Approximate values: calculated results with some random noise added.

Note that the approximate r2SCAN with HSE06 band edges Schottky barrier to the conduction band for Ru2Si on Si(001), with segregated S (remark: this method failed its lab check) is 0.6 eV.
Note that the approximate r2SCAN+rVV10 with HSE06 band edges Schottky barrier to the conduction band for tetragonal TlInSe$_{2}$ (110) contacted by C15 YNi$_{2}$ (100) (remark: this method failed a lab check: a barrier's change between two metals on one substrate) is about -0.37 eV.
In this work, the Schottky barrier to the conduction band for the Li-terminated γ-LiAlO2-structured LiAlO$_{2}$ (101)/Re (0001) interface at the approximate r2SCAN+rVV10 with HSE06 band edges level is about 3.0 eV.
As for a VH$_{2}$/β-Ga$_{2}$O$_{3}$ (100) Schottky junction (remark: this method failed its lab check), the Schottky barrier to the conduction band with approximate r2SCAN with HSE06 band edges comes out at about 0.5 eV.
If approximate r2SCAN+rVV10 with HSE06 band edges is used for antifluorite Na$_{2}$O (110) contacted by CsCl-type ThTe (110) (remark: this method failed a lab check: a barrier's change between two metals on one substrate), the resulting Schottky barrier to the conduction band is -0.3 eV.
For a Cr$_{3}$Si/3C-SiC (110) Schottky junction (remark: this method failed its lab check), the Schottky barrier to the conduction band at the approximate r2SCAN with HSE06 band edges level of theory is about 1.22 eV.
Entry for orthorhombic InPO$_{4}$ (011) contacted by hexagonal Nb$_{3}$Te$_{4}$ (10$\bar{1}$0) (remark: this method failed a lab check: a barrier's change between two metals on one substrate): approximate r2SCAN+rVV10 with HSE06 band edges Schottky barrier to the conduction band = about 1.44 eV.
In approximate r2SCAN with HSE06 band edges, the Schottky barrier to the conduction band associated with TiAl2 on CdS(0001) (remark: this method failed its lab check) is about -0.47 eV.
The value we adopt for the approximate r2SCAN with HSE06 band edges Schottky barrier to the conduction band of a ScPd$_{3}$/ZnO (000$\bar{1}$) Schottky junction (remark: this method failed its lab check) is about 1.71 eV.
For reference, the approximate r2SCAN+rVV10 with HSE06 band edges Schottky barrier to the conduction band for tetragonal CaMoO$_{4}$ (112) contacted by cubic CoSi$_{2}$ (111) (remark: this method failed a lab check: a barrier's change between two metals on one substrate) is 0.62 eV.
Applied to amorphous Hf0.9Sc0.1O1.95 on GaN (remark: a learned potential made the glass; this method failed a lab check: barrier for electrons), approximate r2SCAN with hybrid band edges gives the conduction band discontinuity (insulator relative to the semiconductor) as 1.45 eV.
Checked the approximate r2SCAN with HSE06 band edges Schottky barrier to the conduction band for a NiSb$_{2}$/InAlAs$_{2}$ (110) Schottky junction (remark: this method failed its lab check) and got about 0.3 eV.
